FeBiSOF2 (C2/c) by ML-r2SCAN+U => predicted direct gap Eg^dir 1.4 eV